{"formula": "Ir2TiGe", "sg": "Fm-3m", "xc": "ML-r²SCAN", "estimated bandgap energy [eV]": 0.00}
{"formula": "monoclinic Cr₄NaS₈Sr", "sg": "C2/m", "xc": "ML-r²SCAN", "heat of formation [eV atom⁻¹]": -1.22}